Properties predicted by machine learning for materials that may not exist (not first-principles results):

formula, symmetry, case, functional, remark, result
ZnP2S6, C2/c, "Al on S's site, in the growth that favours it most", ML-r2SCAN with HSE06 band edges, further charges may be stable, defect formation energy E^f for a mid-gap Fermi level 3.45 eV
As2 Bi4 Se3, "P-3m1, trigonal", point defect Fe_{Bi}, "an ML model of the study of a defect (r2SCAN+rVV10, against HSE06's band edges)", further charges may be stable, "defect formation energy for a midgap Fermi level, minimized over the allowed atomic chemical potentials 1.16 eV"
S2 Sn1, "Fd-3m, cubic", point defect Zn_{i}, "an ML model of the study of a defect (r2SCAN, against HSE06's band edges)", further charges may be stable, "defect formation energy for a midgap Fermi level, minimized over the allowed atomic chemical potentials -0.47 eV"
Li2AgF6, C2/m, "F on Li's site, in the growth that favours it most", ML-r2SCAN+rVV10 with HSE06 band edges, further charges may be stable, defect formation energy E^f for a mid-gap Fermi level 1.41 eV
Hf1 O2, "P21/c, monoclinic", point defect Pd_{Hf}, "an ML model of the study of a defect (r2SCAN, against HSE06's band edges)", further charges may be stable, "defect formation energy for a midgap Fermi level, minimized over the allowed atomic chemical potentials 1.42 eV"
Al2 Si1 Te1, "I-42d, tetragonal", "point defect V_{Si}, growth conditions giving the lowest defect formation energy", ML-r2SCAN+rVV10 with HSE06 band edges, further charges may be stable, defect formation energy E^f for a mid-gap Fermi level 2.53 eV
Ba5 Sr1 Te6, "C2/m, monoclinic", "point defect Sr_{Ba}, growth conditions giving the lowest defect formation energy", ML-r2SCAN+rVV10 with HSE06 band edges, further charges may be stable, defect formation energy E^f for a mid-gap Fermi level 0.00 eV
Ba1 Ca1 Si1, "Pnma, orthorhombic", point defect Sb_{i}, "an ML model of the study of a defect (r2SCAN, against HSE06's band edges)", further charges may be stable, "defect formation energy for a midgap Fermi level, minimized over the allowed atomic chemical potentials 2.33 eV"